Surrogate-model predictions for materials that may not exist (not calculations)

formula  symmetry  case  theory  heat capacity weighted anharmonic linewidth percent of frequency
Ca2Y5IO9  R-3m  at 300 K  ML-DFT-r2SCAN  2.08